Surrogate-model predictions

compound & method & remark & separation work [J/m2] \\
\hline
film of orthorhombic Sr$_2$Sn (100) on HfO$_2$ (010) (Pbca) & ML-predicted r²SCAN+rVV10 & - & 1.28 \\
film of L10 MnPt (001) on cubic Cu$_3$TaSe$_4$ (100) & ML-predicted r²SCAN+rVV10 & this method failed a lab check: work of separation & 1.48 \\